Estimated by a model fitted to DFT

estimated r2SCAN+rVV10 gives orthorhombic Bi2O2S (011) with a cubic Al (100) overlayer (remark: this method failed a lab check: work of separation) a W_sep of 1.1 J/m^2. estimated r2SCAN+rVV10 predicts that tetragonal Hf3Te2 (001) with a tetragonal MnPd (101) overlayer has a W_sep of 1 J/m^2.